| formula | space group | theory | electronic polarizability [Å³ per formula unit] |
|---|---|---|---|
| orthorhombic Ra3Al2N4 | No. 52 | ML-r²SCAN | 25.0 |
| Sc2MoN4 | Pmma | ML-r²SCAN | 15.2 |
| Ca2CN2F | Pnma | ML-HSE06 | 9.1 |
| monoclinic CaTiNb2O8 | No. 3 | ML-HSE06 | 19.5 |
| triclinic ScPSe3O | No. 2 | ML-HSE06 | 20.0 |
| monoclinic BiSbS3 | No. 12 | ML-HSE06 | 24.3 |
| trigonal AgNiBr3 | No. 157 | ML-r²SCAN+U and HSE06 | 14.8 |
| monoclinic NaSbS2 | No. 15 | ML-r²SCAN and r²SCAN+rVV10 | 14.9 |
| hexagonal Li3Cr3Ni2Pb4O14 | No. 186 | ML-r²SCAN+U+rVV10 and HSE06 | 48.0 |
| monoclinic K2Bi2(TeO3)3F2 | No. 8 | ML-HSE06 | 34.5 |
| tetragonal Mg2TeS | No. 122 | ML-HSE06 | 14.3 |
| tetragonal MnZnS2 | No. 115 | ML-r²SCAN+U+rVV10 and HSE06 | 10.7 |
| trigonal Sr3Te2S | No. 164 | ML-HSE06 | 27.6 |
| monoclinic Cd8Ru3Nb5O28 | No. 5 | ML-HSE06 | 59.9 |
| orthorhombic Sr2ZnZrS5 | No. 36 | ML-r²SCAN | 31.6 |
| tetragonal NaGaRh4O8 | No. 122 | ML-HSE06 | 24.1 |